Predictions of a model fitted to DFT for known or invented materials.

* NaCo3SiPdSe6 [#15]: ML-r2SCAN+rVV10 hole effective mass 2.7 mₑ
* HfTiO4 [Cmmm]: ML-r2SCAN+rVV10 bulk modulus 232 GPa
* CdZn4Be3Se8 [Cmm2]: ML-r2SCAN and PBEsol+U electronic part of the relative permittivity (ε_el) 6.5
* orthorhombic CaH2(011)/cubic InP(111)A interface, lattice match 2: ML-r2SCAN+rVV10 with HSE06 band edges valence-band edge of CaH2 above that of InP -1.7 eV